At the ML-r2SCAN+rVV10 level, a film of YH$_{2}$(111) [Fm-3m] on Y$_{4}$C$_{5}$(010) [Pbam] (remark: this method failed a lab check) shows a W$_{sep}$ of 1.5 J/m².
According to ML-r2SCAN meta-GGA, Ba$_{2}$Au$_{3}$Al$_{5}$ [Ibam] has an electron-phonon resistivity at 300 K of 52 micro-ohm cm.